Formula  Space group  Theory  Result
potassium metavanadate  R3m  ML-r2SCAN  strongest infrared line's intensity 4171 km/mol
C10H20I8N4  P-1  ML-r2SCAN with spin–orbit coupling  r2SCAN gap with the coupling 1.45 eV
Rb2Zr6O13  C2/m  ML-r2SCAN shifted to the HSE06 gap  predicted onset above band gap 0.121 eV
Pm-3m NiAl(110) on Fm-3m YSe(100)  -  ML-r2SCAN+rVV10  contact potential 2.21 eV